Estimated by a model fitted to DFT

1. P63/mmc Ti2AlN(0001) on I4/m Hf5Te4(100): ML-estimated r2SCAN+rVV10 W_sep 2.1 J m⁻²